A fitted model's guesses for possibly hypothetical materials (not simulated directly)

- In0.4375Ga0.5625P0.1875Sb0.8125/In0.4375Ga0.5625As0.5625P0.4375 on GaSb(001): ML-HSE06+SOC (remark: this method failed a lab check) VBO (In0.4375Ga0.5625P0.1875Sb0.8125 − In0.4375Ga0.5625As0.5625P0.4375) 0.41 eV
- MgS/AlP on AlP(001): ML-HSE06+SOC (remark: this method failed a lab check) VBO (MgS − AlP) -1.61 eV
- Al0.1875Ga0.8125N/In0.25Al0.6875Ga0.0625N on a (10−10) GaN substrate: ML-HSE06+SOC (remark: this method failed a lab check) VBO (Al0.1875Ga0.8125N − In0.25Al0.6875Ga0.0625N) 0.08 eV
- In0.625Ga0.375As0.4375P0.5625/In0.25Al0.75As on InP(001): ML-HSE06+SOC (remark: this method failed a lab check) VBO (In0.625Ga0.375As0.4375P0.5625 − In0.25Al0.75As) 0.14 eV
- Mg0.125Zn0.875O/Al0.6875Ga0.3125N on a (0001) Cd0.0625Zn0.9375O substrate: ML-HSE06+SOC (remark: this method failed a lab check) VBO (Mg0.125Zn0.875O − Al0.6875Ga0.3125N) 0.21 eV
- Si0.96875Ge0.03125/Si0.3125Ge0.6875 on a (001) Si0.375Ge0.625 substrate: ML-HSE06+SOC (remark: this method failed a lab check) VBO (Si0.96875Ge0.03125 − Si0.3125Ge0.6875) -0.37 eV
- CdTe/Zn0.5Cd0.3125Mg0.1875Te on a (001) CdTe substrate: ML-HSE06+SOC (remark: this method failed a lab check) VBO (CdTe − Zn0.5Cd0.3125Mg0.1875Te) 0.00 eV
- In0.3125Al0.6875As0.875Sb0.125/Ge on a (110) Ge substrate: ML-HSE06+SOC (remark: this method failed a lab check) VBO (In0.3125Al0.6875As0.875Sb0.125 − Ge) -0.56 eV
- In0.8125Ga0.1875As/In0.25Ga0.75P0.125Sb0.875 on InP(001): ML-HSE06+SOC (remark: this method failed a lab check) VBO (In0.8125Ga0.1875As − In0.25Ga0.75P0.125Sb0.875) -0.71 eV
- Al0.125Ga0.875As0.375Sb0.625/Si on a (001) Si substrate: ML-HSE06+SOC (remark: this method failed a lab check) VBO (Al0.125Ga0.875As0.375Sb0.625 − Si) 1.17 eV
- Al0.8125Ga0.1875As0.5625P0.4375/AlAs0.625P0.375 on a (110) GaAs substrate: ML-HSE06+SOC (remark: this method failed a lab check) VBO (Al0.8125Ga0.1875As0.5625P0.4375 − AlAs0.625P0.375) 0.09 eV
- In0.0625Ga0.9375As/AlP0.75Sb0.25 on a (001) In0.25Ga0.75As substrate: ML-HSE06+SOC (remark: this method failed a lab check) VBO (In0.0625Ga0.9375As − AlP0.75Sb0.25) 0.34 eV